# Neural-network predictions for known or invented materials (not first-principles results)

crystal & space group & system & theory & remark & result \\
\hline
YCu$_{2}$/AlP(110) interface & - & - & ML-r²SCAN with HSE06 band edges & this method failed a lab check & n-SBH 0.51 eV \\
InAl4S5 & Pnnm & (010) surface & ML-r²SCAN+rVV10 & - & surface energy γ 0.26 J/m² \\
amorphous Si9Se10Sb11Sc39S31 & - & - & ML-r²SCAN+D3 & a learned potential made the glass & estimated E$_{g}$ excluding tail states 2.13 eV \\
pyroxene-type BiGaO$_{3}$(001)/M'-type GdTaO$_{4}$(010) junction, lattice match 2 & - & - & ML-r²SCAN+rVV10 with HSE06 band edges & 4f levels left out & E$_{v}$(film) - E$_{v}$(substrate) 1.25 eV \\